Rough figures, taken from calculations and perturbed at random

[approximate HSE06] monoclinic HfO2, N on O's site next to Ti on Hf's site (remark: the host may rearrange around N_O(+3)): defect-pair binding energy for N_O(+3) + Ti_Hf(0) → N_O–Ti_Hf(+3) = 1.4 eV